- lanthanum oxide fluoride (LaOF) in R-3m, substitutional magnesium impurity at the lanthanum site (Mg_{La}): ML-r2SCAN with HSE06 band edges (remark: further charges may be stable) (0/−1) acceptor level above the valence band 1.34 eV
- Sr3TiO5(213) in I4/mcm, from the bulk band edges: ML-HSE06 E_vac − E_VBM 3.62 eV